{"compound": "monoclinic Ca3Ag2F8", "space_group": "C2/m", "system": "oxygen on the fluorine site", "method": "ML-DD-RSH-CAM", "remark": "further charges may be stable", "(0/−) charge transition level above the VBM [eV]": 4.5}
{"compound": "amorphous As43Ta11Te40Se6", "method": "ML-r2SCAN+rVV10", "remark": "a learned potential made the glass", "energy of formation [eV/atom]": 0.0}
{"compound": "monoclinic Ag2Ba4O5", "space_group": "C2/m", "method": "ML-HSE", "predicted bandgap energy [eV]": 3.1}
{"compound": "monoclinic V2SrO2F8", "space_group": "C2/m", "method": "ML-r2SCAN and r2SCAN+rVV10", "high-frequency dielectric constant": 2.5}
{"compound": "Mg2Ru3O8", "space_group": "C2/m", "method": "ML-r²SCAN", "elastic shear modulus [GPa]": 51}
{"compound": "P0.4Zr0.34La0.26OxNy glass (N/(N+O) = 0.1)", "method": "ML-r²SCAN", "remark": "a learned potential made the glass", "εs": 15}
{"compound": "monoclinic Mn2Na2Te3", "space_group": "C2/c", "method": "ML-r2SCAN and HSE06", "static k value": 10}
{"compound": "Si0.69Ta0.31O2.155 glass", "method": "ML-r²SCAN", "remark": "a learned potential made the glass", "ΔEf [eV/atom]": -2.9}
{"compound": "cubic VFeSb(110) grown on tetragonal Si3Ge(210) [diamond structure (310)]", "method": "ML-r2SCAN+rVV10", "remark": "this method failed a lab check", "work of separation [J/m2]": 2.8}
{"compound": "Ag2SnHgBr4Cl2", "space_group": "R3", "method": "ML-HSE", "predicted bandgap energy [eV]": 2.3}
{"compound": "orthorhombic Al2ZnNaN3", "space_group": "Pbam", "system": "silicon on the nitrogen site", "method": "ML-r2SCAN with HSE06 band edges", "remark": "further charges may be stable", "(0/−) charge transition level above the VBM [eV]": 1.9}
{"compound": "1L-ZrSe2/Ti(0001)", "method": "ML-r2SCAN+rVV10", "Wad (unrelaxed) [J/m2]": 2.6}
{"compound": "a-Ga0.6Zr0.4O1.7/1L-MoS2 gate stack", "method": "ML-r2SCAN with hybrid band edges", "remark": "a learned potential made the glass; this method failed a lab check", "conduction band offset Ec(Ga0.6Zr0.4O1.7) − Ec(MoS2) [eV]": 1.2}
{"compound": "(11-4)-oriented monoclinic Al7SmC12 surface", "space_group": "Cm", "method": "ML-GGA-PBEsol", "γ_surf [J/m2]": 1.4}
{"compound": "Ga8Ge61S27Sb4 glass", "method": "ML-r2SCAN+D3", "remark": "a learned potential made the glass", "predicted Eg excluding tail states [eV]": 1.4}
{"compound": "AlGaN2(000-1) covered by VSn2", "method": "ML-r2SCAN with HSE06 band edges", "remark": "this method failed a lab check", "φBn [eV]": 2.5}